Provenance: each value below was estimated by a machine-learned model emulating the named method, and none was calculated or measured. Some random noise has been added.

Applied to the first-neighbour pair formed by a single Mn interstitial and one Si atom in place of a host Se atom in bulk 2H-WSe2 (remark: all defects neutral), surrogate HSE06 gives the binding energy as 1.7 eV.
The entry for one Ba atom in place of a host Al atom and Ag at a site normally held by Al on neighbouring sites in zinc-blende AlAs records the surrogate HSE06 defect-pair binding energy (all species neutral, positive for attraction) as about 0.7 eV.
This section concerns Bi on the O sublattice directly beside the W-on-In substitution in In2O3 (remark: all defects neutral), whose pairwise binding energy in surrogate HSE06 is -0.9 eV.
The surrogate HSE06 pairwise binding energy for the nearest-neighbour pair of the Zn interstitial and the S-on-O substitution in hafnon, HfSiO4 (remark: all defects neutral) is 0.5 eV.
Question: For F at a site normally held by P immediately neighbouring an empty P lattice site in zinc-blende InP, what is the neutral-state binding energy in surrogate HSE06? Answer: 1.6 eV.
As for a pair of adjacent defects in zinc-blende ZnS comprising the Pd_Zn substitutional defect and Ca occupying one Zn site, the binding energy (drop in energy from two distant neutral defects to one neutral pair) with surrogate HSE06 comes out at about 0.34 eV.
Question: For a single Ni atom replacing Mo with substitutional Mg on the Mo site as its nearest neighbour in monolayer MoS2, what is the neutral complex binding energy in surrogate HSE06? Answer: 0.95 eV.
Note that the surrogate HSE06 pair stabilization energy (energy saved by combining two neutral defects into a neutral complex) for substitutional As on the C site immediately neighbouring a single C vacancy in 3C-SiC is about 1.86 eV.
In the surrogate HSE06 description of vanadium occupying one In site with Sb on the In sublattice as its nearest neighbour in InP, the pair stabilization energy (energy saved by combining two neutral defects into a neutral complex) is 0.6 eV.
Our surrogate HSE06 estimate of the pairwise binding energy for Sn on the Si sublattice and the Mn-on-Si substitution on neighbouring sites in hafnon, HfSiO4 (remark: all defects neutral) is 0.9 eV.
This section concerns the nearest-neighbour configuration of N on the O sublattice and the Au_i defect in anatase TiO2 (remark: all defects neutral), whose defect-defect binding energy in surrogate HSE06 is 1.14 eV.
In the case of a pair of adjacent defects in SrTiO3 (I4/mcm) comprising a single N atom replacing O and Fe at an interstitial site, the neutral-state binding energy from surrogate HSE06 is 3.59 eV.
Surrogate HSE06 puts the neutral complex binding energy for the nearest-neighbour pair of the Pt-on-Te substitution and one Ag atom adsorbed on the sheet in monolayer MoTe2 at about 1.2 eV.
Surrogate HSE06 neutral-state binding energy for GaN containing Pt at a site normally held by Ga and Zn at a site normally held by Ga as nearest neighbours: 0.6 eV.
Entry for a complex of C occupying one O site and an interstitial Ru atom at nearest-neighbour separation in bixbyite Sc2O3: surrogate HSE06 pair binding strength (energy by which the neutral pair lies below its separate neutral constituents) = about 5.1 eV.
